# Approximate values from a learned model (not calculations)

## NbSBr3 [C2], at 300 K
ML-r²SCAN+rVV10 results
phonon thermal conductivity of the isotopically pure crystal: 1.30 W/mK

## InRhO3 [R3c], temperature: 300
ML-r²SCAN results
isotopically pure average lattice thermal conductivity at 300 K (r2SCAN, BTE): 22.0 W/mK

## Rb3Cr2Br9 [P63/mmc], at 300 K
ML-r²SCAN+U+rVV10 results
phonon thermal conductivity of the isotopically pure crystal: 0.41 W/mK

## barium holmium gallium oxide BaHoGaO4 [P212121]
ML-r²SCAN results
isotopically pure average lattice thermal conductivity at 300 K (r2SCAN, BTE): 2.68 W/mK